Machine-learning estimates, not calculations

film of SrTl(100) on Nb(100)
functional: surrogate r2SCAN+rVV10
work per unit area to separate the interface into two free surfaces: 2.32 J/m^2

CoAl(110) on a CdF2(110) substrate
functional: surrogate r2SCAN+rVV10
remark: this method failed a lab check: a work of adhesion's change between two substrates
reversible work per unit area to separate the interface into two free surfaces: 1.31 J/m^2

Fe(110) on a W2B(101) substrate
functional: surrogate r2SCAN+rVV10
remark: this method has passed no lab check, and failed one on pairs that react
reversible work per unit area to separate the interface into two free surfaces: 4.97 J/m^2

film of LuIr2(111) on rhombohedral InSe(0001)
functional: surrogate r2SCAN+rVV10
remark: this method failed a lab check: work of separation
work per unit area to separate the interface into two free surfaces: 1.69 J/m^2

film of Gd2BiO2(103) on PdCu3(110)
functional: surrogate r2SCAN+rVV10
work per unit area to separate the interface into two free surfaces: 1.74 J/m^2

P42/mnm TaO2(100) on P4/mmm FePt(001)
functional: surrogate r2SCAN+rVV10
work per unit area to separate the interface into two free surfaces: 2.97 J/m^2

film of TaGe2(10-10) on CdSiAs2(110)
functional: surrogate r2SCAN+rVV10
remark: this method failed a lab check: work of separation
work per unit area to separate the interface into two free surfaces: 1.53 J/m^2

film of NiAl(110) on RbSmS2(11-20)
functional: surrogate r2SCAN+rVV10
remark: this method failed a lab check: work of separation
work per unit area to separate the interface into two free surfaces: 0.98 J/m^2